Compound, Functional, Remark, Result
"β-(Al₀.₁₂₅Ga₀.₈₇₅)₂O₃/β-(Sc₀.₃₇₅Ga₀.₆₂₅)₂O₃ interface, coherently strained to (2̄01)-oriented β-Al₁.₂₅In₀.₂₅Ga₀.₅O₃", an ML model of a dielectric-dependent hybrid + spin-orbit coupling, this method failed a lab check, conduction band offset (β-Sc₀.₇₅Ga₁.₂₅O₃ relative to β-Al₀.₂₅Ga₁.₇₅O₃) 0.52 eV
TiS₃ monolayer contacted by Pd (100), ML-r2SCAN+rVV10 with HSE06 band edges, this method failed a lab check, electron injection barrier 0.30 eV
"amorphous Sn–Ga–In–O (22.4 at.% Sn, 7.5 at.% Ga, 5.7 at.% In and 64.5 at.% O)", ML-r2SCAN+rVV10, a learned potential made the glass, density (d) 6.44 g/cc
"BaTi₀.₅Ge₀.₅O₃/Ba₀.₅Ca₀.₅ZrO₃ interface, coherently strained to (001)-oriented Ba₀.₅Ca₀.₅ZrO₃", an ML model of a dielectric-dependent hybrid + spin-orbit coupling, this method failed a lab check, conduction band offset (Ba₀.₅Ca₀.₅ZrO₃ relative to BaTi₀.₅Ge₀.₅O₃) 1.10 eV